Estimates for ideal, clean interfaces

ML-r²SCAN+rVV10 run on LaNi2(110) [Fd-3m] grown on Gd2Ti2O7(110) [Fd-3m] (remark: this method failed a lab check: work of separation) finished: interface separation energy = 1.78 J m-2
ML-r²SCAN+rVV10 run on AgScO2(11-20) [R-3m] grown on AlGaN2(010) [Pmc21] [wurtzite (10-10)] finished: interface separation energy = 2.23 J m-2
ML-r²SCAN+rVV10 run on ZnO(11-20) [P63mc] grown on Rb2S3(010) [Cmc21] finished: interface separation energy = 0.8 J m-2
ML-r²SCAN+rVV10 run on Ga(111) [Cmce] grown on ZrSi2(021) [Cmcm] finished: interface separation energy = 1.74 J m-2